Task: estimate the ML-r2SCAN shifted to the HSE06 gap result for As2 Hf1 O8 Sr1 in C2/m.
Answer: refractive index at 589 nm for light polarized along c 1.76

Q: What does ML-r2SCAN+rVV10 with HSE06 band edges give for an O_i center in F2 O3 Se2 in P-1 (in the growth regime where the defect forms most readily) (remark: further charges may be stable)?
A: The formation energy E_f of the defect with charge -1 for a Fermi level at the top of the valence band is 5.26 eV.

Task: estimate the ML-DFT-r2SCAN result for Ca6 Se1 Sn1 in P4/mmm.
Answer: DOS at EF 0.485 per eV per atom

Q: What does ML-r2SCAN+rVV10 give for ordered AlSb0.5P0.5 in I-42d?
A: The estimated direct band gap deformation potential ∂Eg,dir/∂ln V is 2.24 eV.